Estimated by a model fitted to DFT

We ran surrogate HSE06 on a Re atom occupying a Hf site next to a Cr atom at an interstitial site in ferroelectric orthorhombic HfO2 and found that its complex binding energy for total charge +2 is 0.39 eV.
When the I_O-Cl_i complex in monoclinic ZrO2 is calculated with ML-HSE06, the binding energy (Fermi level at the conduction band's bottom) is 0.52 eV.